Compound  Space group  Functional  Result
monoclinic V2Ga4O11  P2_1/c  ML-HSE06  birefringence Δn 0.08
Ca4LaSi2TcAg3Ru  Immm  ML-r²SCAN  Fermi-level density of states 0.50 per eV per atom
C16H8Br2O4  C2/c  ML-r²SCAN+rVV10  density of states effective mass for electrons 6 m₀
rhombohedral Sc2CSe  R-3m  ML-r²SCAN  resistivity scaling figure of merit ρλ for the best axis 177 ×10⁻¹⁶ Ω m²
AgPuCl4  P4/mmm  ML-r²SCAN+U  net magnetization 0.36 T
triclinic W8As16O47S  P1  ML-r²SCANh  total magnetic moment per atom 0.00 μ_B/atom
monoclinic Al2Pd3Hf4  C2/m  ML-r²SCAN  stiffness coefficient c66 64 GPa
rhombohedral ZrNd3Na3Se8  R-3m  ML-r²SCAN with spin–orbit coupling  k-linear conduction-band spin-splitting coefficient 0.000 eV Å
rhombohedral Sr6PrFeB6O18  R-3  ML-r²SCAN+U  highest zone-center longitudinal optical phonon frequency 1359 cm⁻¹
triclinic Re3Se4Cl  P-1  ML-r²SCAN+rVV10 shifted to the HSE06 gap  photovoltaic efficiency limit of a 0.5 μm film from direct optical transitions 21 %
monoclinic UCu2Na2O6  C2/m  ML-HSE06  estimated lowest direct bandgap 3.4 eV
hexagonal NiZn3Nb7Mg3Ge5  P-62m  ML-r²SCAN  R(450 nm) 48 %